Output of a DFT surrogate for possibly hypothetical materials (not calculations).

With ML-r2SCAN+rVV10, we obtain for a neutral Yb-site vacancy in Bi2Yb [Cmcm] (Yb-rich) a formation energy of the unrelaxed defect of 2.56 eV. Calculations on a neutral Al-site vacancy in Al3InSb4 [P-43m] (Al-rich) with ML-r2SCAN+rVV10 yield a formation energy of the unrelaxed defect of 3.36 eV. With ML-r²SCAN, we obtain for a neutral Te-site vacancy in Pt3Te [P63/mmc] (Te-rich) a formation energy of the unrelaxed defect of 1.65 eV. Calculations on a neutral S-site vacancy in AgCsS [P-4] (S-rich) with ML-r²SCAN yield a formation energy of the unrelaxed defect of 3.41 eV. With ML-r2SCAN+rVV10, we obtain for a neutral S vacancy in ZrS3 [P21/m] (S-rich) a formation energy of the unrelaxed defect of 1.36 eV. With ML-r²SCAN, we obtain for a neutral O-site vacancy in PdLuO3 [Pnma] (O-rich) a formation energy of the unrelaxed defect of 3.08 eV. With ML-r2SCAN+rVV10, we obtain for a neutral As-site vacancy in As16Se21S3 [P-1] (As-rich) a formation energy of the unrelaxed defect of 2.68 eV. Calculations on a neutral Te-site vacancy in Ag2Mn4ScLuTe8 [I-42m] (Te-rich) with ML-r2SCAN+rVV10 yield a formation energy of the unrelaxed defect of 4.13 eV. With ML-r²SCAN, we obtain for a neutral Fe vacancy in Zr14Fe9B9 [Pnma] (Fe-rich) a formation energy of the unrelaxed defect of 1.54 eV. Calculations on a neutral Sb-site vacancy in KCs2SbCl6 [P21/c] (Sb-rich) with ML-r2SCAN+rVV10 yield a formation energy of the unrelaxed defect of 6.8 eV. Calculations on a neutral Be-site vacancy in ZnBe2Li3As3 [P3m1] (Be-rich) with ML-r²SCAN yield a formation energy of the unrelaxed defect of 1.44 eV. With ML-r²SCAN, we obtain for a neutral Al-site vacancy in Co21Ge2Al6 [Fm-3m] (Al-rich) a formation energy of the unrelaxed defect of 2.89 eV. Calculations on a neutral Sc vacancy in ScCo6Ge6 [P6/mmm] (Sc-rich) with ML-r²SCAN yield a formation energy of the unrelaxed defect of 2.94 eV. Calculations on a neutral Mg-site vacancy in CaMg15O16 [P4/mmm] (Mg-rich) with ML-r²SCAN yield a formation energy of the unrelaxed defect of 9.8 eV. With ML-r²SCAN, we obtain for a neutral Y vacancy in YSe [Fm-3m] (Y-rich) a formation energy of the unrelaxed defect of 0.74 eV. With ML-r²SCAN, we obtain for a neutral Rh vacancy in Nb2Rh5Pt5 [C2/m] (Rh-rich) a formation energy of the unrelaxed defect of 1.79 eV. With ML-r²SCAN, we obtain for a neutral Re vacancy in SnReS2 [P63/mmc] (Re-rich) a formation energy of the unrelaxed defect of 3.32 eV. Calculations on a neutral Sr vacancy in SrCu2 [Imma] (Sr-rich) with ML-r²SCAN yield a formation energy of the unrelaxed defect of 2.32 eV. With ML-r2SCAN+rVV10, we obtain for a neutral Te-site vacancy in In4Te3S [P63mc] (Te-rich) a formation energy of the unrelaxed defect of 2.72 eV. Calculations on a neutral Hf vacancy in FeHf4S8 [C2/m] (Hf-rich) with ML-r²SCAN yield a formation energy of the unrelaxed defect of 4.69 eV. With ML-r²SCAN, we obtain for a neutral B-site vacancy in Sn2RaBaB4O12 [R-3] (B-rich) a formation energy of the unrelaxed defect of 10.8 eV. Calculations on a neutral Co-site vacancy in CoWC2 [Amm2] (Co-rich) with ML-r²SCAN yield a formation energy of the unrelaxed defect of 1.78 eV. With ML-r²SCAN, we obtain for a neutral Nb-site vacancy in ReNbSi [P-62m] (Nb-rich) a formation energy of the unrelaxed defect of 3.17 eV. With ML-r²SCAN, we obtain for a neutral As-site vacancy in ReTaAs [P-62m] (As-rich) a formation energy of the unrelaxed defect of 1.74 eV.